Compound & Space group & Case & Functional & Remark & Result \\
\hline
NaCuK2 & Pnnm & - & ML-r²SCAN+rVV10 & - & mean lattice thermal conductivity with one isotope of each element at 300 K by the Boltzmann equation in r2SCAN 0.90 W/(m K) \\
Pm-3m KMgF3(100) on P-3m1 MgAl2C2(0001) & - & - & ML-r²SCAN+rVV10 with HSE06 band edges & - & valence offset (film less substrate) -6.37 eV \\
melt-quenched amorphous Si₀.₇Ba₀.₂B₀.₁O₁.₇₅ & - & - & ML-r²SCAN+rVV10 & a learned potential made the glass & formation energy -3.02 eV/atom \\
Pd3 S2 Sb3 Ti5 & C2, monoclinic & neutral vacant Pd site (Va_{Pd}), Pd-rich & ML-r²SCAN+rVV10 & - & formation energy 1.33 eV \\
Cu3 K1 P2 Rb2 & R3̄m, rhombohedral & - & ML-r²SCAN+rVV10 & - & electron effective mass 0.38 electron masses \\
Ba1 Mg1 P2 Zn1 (013) & Pnma, orthorhombic & from the bulk band edges & ML-hybrid DFT (HSE06) & - & ionization energy 3.83 eV \\
melt-quenched amorphous SiTaYOxNy (Si:Ta:Y = 66:22:12, O:N = 89:11) & - & - & ML-DFT (r2SCAN) & a learned potential made the glass & predicted gap with tail states 3.23 eV \\
Ag1 Cd1 Li1 Te4 Zn2 & P4̄2m, tetragonal & - & ML-r²SCAN+rVV10 & - & shear modulus 16.2 GPa \\